Rough figures, taken from calculations and perturbed at random.

Going by approximate HSE06 with spin–orbit coupling, the hole barrier from In0.6875Al0.3125Sb into InSb for In0.6875Al0.3125Sb/indium antimonide, (001) orientation, at the in-plane lattice constant of In0.6875Al0.3125Sb should be -0.26 eV.
For the sulfur dopant replacing silicon at site 4 of atomic plane 2 (coordinated by 4 Si) at the interface between silicon and amorphous Ti0.33Si0.67, sample 4, approximate r²SCAN (VASP, relaxed, force limit: 0.01) gives the change in n-type Schottky barrier height as -0.7 eV.
For germanium/Si0.15625Ge0.84375, (001) orientation, at the in-plane lattice constant of Ge, approximate HSE06 with spin–orbit coupling gives the electron barrier from Ge into Si0.15625Ge0.84375 as about 0.11 eV.
If you need the binding energy (neutral defects, energy released on pairing) for the Ba_{Hf}–Ba_{Hf} complex in monoclinic HfO2 (P21/c, monoclinic) (remark: the host may rearrange around Ba_Hf(0)), approximate HSE06 gives about 2.15 eV.
We report the approximate HSE06 (3+/+) level's depth below the conduction band minimum for the As_{N}–Cd_{Ga} complex in GaN (remark: As_N–Cd_Ga(+3) can rearrange into a lower defect; As_N–Cd_Ga can rearrange into a lower defect) as 2.78 eV.
The predicted (7+/5+) level's depth below the conduction band minimum for the N_{O}–Si_{Hf} complex in ordered Hf0.5Zr0.5O2 (Pc, monoclinic, an ordered alloy) (remark: N_O–Si_Hf(+7) may not be converged; N_O–Si_Hf(+5) has rearranged away from the named sites; N_O–Si_Hf(+5) may not be converged), using approximate HSE06, is about 4.7 eV.
With the approximate r²SCAN (VASP, unrelaxed) functional, the change in n-type Schottky barrier height for substitutional Ga on Si site 1 (1 Ge and 3 Si neighbors) in layer 4 of the a-Ti0.33(Si,Ge)0.67/Si0.5Ge0.5 interface (sample 2) works out to about 0.66 eV.
Checked the approximate r²SCAN (VASP, relaxed, k points: 4) change in n-type Schottky barrier height for Se for Ge in plane 4 (site 1, with 4 Ge as neighbours) at a contact of amorphous Ti0.50Ge0.50 on Ge, sample 1 and got -0.6 eV.
The binding energy ((N_{C}-V_{C})^{2+} formed from N_{C}^{+} + V_{C}^{+}, energy released on pairing) obtained with approximate HSE06 for the N_{C}–V_{C} complex in 3C-SiC is -0.73 eV.
The value we adopt for the approximate r²SCAN (VASP, on a learned potential's structure, cutoff ev: 450, mesh ang: 32, semicore: True) segregation energy per defect of a Σ19(116) grain boundary in Mo with O in hole 3 and S for its roomy atom and O for its tight atom is -2.2 eV.
As for B in place of Ge or Si at the interface of Ge on Si(110) (1.59×10¹⁴ per cm²), the energy of segregation from the silicon interior to the interface with approximate r2SCAN comes out at -0.38 eV.
Note that the approximate r2SCAN (2+/+) level relative to the valence band maximum for the S_{O}–S_{O} complex in alpha-quartz SiO2 is about 0.07 eV.
For a system consisting of PtSTe on Mo0.5W0.5S2 (remark: this method failed a lab check: barrier for holes), the approximate r²SCAN+rVV10 with HSE06 band edges hole barrier from Mo0.5W0.5S2 into PtSTe is -1.8 eV.
The approximate r²SCAN (VASP, unrelaxed, k points: 4) result for the change in n-type Schottky barrier height of the aluminum dopant replacing silicon at site 1 of atomic plane 3 (coordinated by 4 Si) at the interface between silicon and amorphous Ti0.50Si0.50, sample 11 is 0.5 eV.
In this work, the E(interstitial in In0.25Ga0.75As bulk) − E(main interface site) for the In0.25Ga0.75As/GaAs(001) heterojunction with an interfacial Cl interstitial (1.56×10¹⁴ per cm²) at the approximate HSE06 level is about -0.04 eV.
The approximate r2SCAN data give the E_seg (relative to bulk Si0.5Ge0.5) for an interstitial Br atom at the Si0.5Ge0.5-on-Ge(001) interface (0.78×10¹⁴ per cm²) (remark: the alloy is an ordered stand-in) as 0.13 eV.
Applied to In0.5625Al0.25Ga0.1875As/indium phosphide, (110) orientation, at the in-plane lattice constant of InP, approximate HSE06 with spin–orbit coupling gives the electron barrier from In0.5625Al0.25Ga0.1875As into InP as 0.2 eV.
